Estimates, from a fitted model

# ML-estimated enthalpy of formation [eV/at.]; ML-estimated characteristic Debye temperature [K]
CaCeO3 = -3.56, 452
Ta2Se2.9S0.1 = -0.87, 220
PrZn3 = -0.39, 276
Pb0.85Cd0.15I2 = -0.60, 104
orthorhombic NaPO2 [Pbcm] = -2.22, 387
OsSn = 0.06, 257
AgSrN = -0.40, 272
AgBBr2F10 = -1.47, 170
H4MnNS4 = -0.36, 254
CrRuO4 = -1.60, 593
tetragonal FeSi3 [I4/mmm] = -0.21, 645
Nd0.88Ho0.12OF [R-3m] = -4.15, 384
ZnH2 = 0.04, 326
Zr0.43Ti0.57N0.56 = -1.50, 537
Ba6O8Pd = -2.51, 288
CsReS4 = -0.72, 136
Bi2Se1.83Te1.17 = -0.23, 173
orthorhombic CaMgH4 [Cmcm] = -0.43, 595
cubic ZrP0.546N0.364 [Fm-3m] = -1.62, 440
Gd2C3 = -0.38, 401
La4Sn3 = -0.86, 203
BaSc2 = -0.03, 194
GaRh3 = -0.36, 333
EuGe2S5 = -1.01, 248
Tl2GeO4 = -1.34, 207
CdCl2H12O6 = -1.07, 303
CdO2 [I4/mmm] = -0.83, 369
ScW3OF19 = -2.87, 204
CrS2 = -0.76, 382
NaTaS3 = -1.17, 240
PrNb2 = 0.03, 172
GdAl3F12 = -4.01, 493